Estimates, from a fitted model

# ML-estimated resistivity [μΩ cm]; ML-estimated Debye characteristic temperature [K]; ML-estimated rigidity modulus [GPa]
Hf₃Pd₅, 67, 228, 46.0
V₀.₁₂Ta₂.₈₈SnS₆, 174, 264, 43.5
Zr₄W₂O, 131, 270, 67
Ba₂MgPb, 186, 152, 13.6
Cu₁.₅₃Li₀.₂₇Se, 193, 219, 20.1
ScNi₂Ga₂C, 51, 358, 59
Mn₃Pd, 70, 347, 57
LuPd₂Si, 79, 271, 51